{"formula": "Ba3Be6Ga2Co2Sn3", "sg": "Cmmm", "xc": "ML-r2SCAN", "reflectance (λ = 650 nm) [%]": 47.8}
{"formula": "Ba₂N₂At", "sg": "C2/c, no. 15", "xc": "ML-r²SCAN+rVV10", "volume [Å^3/atom]": 27.5}
{"formula": "Ba₂PdCu₃Sn₄ intermetallic", "sg": "P-4m2, no. 115", "xc": "ML-r2SCAN", "spectral width of the hyperbolic regime [eV]": 0.000}
{"formula": "Immm Na2PtO2(001) on R-3m RbTbSe2(10-11)", "xc": "ML-r²SCAN+rVV10", "shortest distance across the interface [Å]": 2.55}
{"formula": "Ta₂Cr₇Fe₂Au₃O₂₀", "sg": "P2/c, no. 13", "xc": "ML-r²SCAN+U", "Pugh's ratio B/G": 2.60}
{"formula": "Ca5As3O", "sg": "I4/mcm", "xc": "ML-r²SCAN+rVV10", "minimum plasma energy ħω_p [eV]": 0.73}
{"formula": "ruthenium sulfide (RuS₂)", "sg": "Pa-3, no. 205", "xc": "ML-r2SCAN", "polaron effective mass m_p* (holes) [m0]": 1.51}
{"formula": "TbPr2In2GaO9", "sg": "P31m", "xc": "ML-r2SCAN", "minimum lattice thermal conductivity [W/m·K]": 1.19}